AgFeGeTe4 in I-4 | ML-r2SCAN+rVV10 and r2SCAN | largest shear thickness coupling k2 0.5 %
Sr7Zn3In2SnN10 in Cm, #8 | ML-r²SCAN | largest shear thickness coupling k2 3.5 %
ZrOF2 in P21, #4 | ML-r²SCAN | largest shear thickness coupling k2 4.1 %
manganese titanium hafnium selenide (MnTiHfSe4) in Cm, #8 | ML-r2SCAN+U and PBEsol+U | largest shear thickness coupling k2 1.7 %
cadmium gallium mercury selenide (Cd6Ga2Hg4Se13) in I-4, #82 | ML-r2SCAN+rVV10 and r2SCAN | largest shear thickness coupling k2 2.4 %
GeV4S8 in F-43m | ML-r2SCAN+U and PBEsol+U | largest shear thickness coupling k2 0.4 %
BAsO4 in I-4, #82 | ML-r²SCAN | largest shear thickness coupling k2 4.4 %
lanthanum calcium niobium nitride (LaCa2NbN4) in Pmn21, #31 | ML-r²SCAN | largest shear thickness coupling k2 37.5 %
barium strontium magnesium phosphide (BaSrMgP2) in Cmc21, #36 | ML-r2SCAN+rVV10 and r2SCAN | largest shear thickness coupling k2 9.8 %
ordered ZnTe0.75S0.25 in Pmn21, #31 | ML-r2SCAN+rVV10 and r2SCAN | largest shear thickness coupling k2 0.0 %
KNO3 in R3c, #161 | ML-r²SCAN | largest shear thickness coupling k2 9.7 %
Zn3Ga3Ag3Ge2S13 in C2221, #20 | ML-r2SCAN+rVV10 and r2SCAN | largest shear thickness coupling k2 0.6 %
Sr2La3CuSi2MoO13 in P-421m, #113 | ML-r2SCAN and HSE06 | largest shear thickness coupling k2 1.0 %
AgAlGeS4 in I-4, #82 | ML-r2SCAN+rVV10 and r2SCAN | largest shear thickness coupling k2 2.4 %
ordered MnTe0.5Se0.5 in I-42d, #122 | ML-r2SCAN+rVV10 and r2SCAN | largest shear thickness coupling k2 0.4 %
Cu3TaSeS3 in P1 | ML-r2SCAN+rVV10 and r2SCAN | largest shear thickness coupling k2 1.1 %